Output of a DFT surrogate for materials that may not exist (not first-principles results)

formula	symmetry	theory	remark	result
Nb3Se4	I4/mmm	ML-r²SCAN	-	heat of formation -0.9 eV atom⁻¹
ZnO–SnO2–In2O3–WO3 glass (63 mol% ZnO, 22.8 mol% SnO2, 8.7 mol% In2O3, 5.4 mol% WO3)	-	ML-r2SCAN+rVV10	a learned potential made the glass	Young's modulus 103 GPa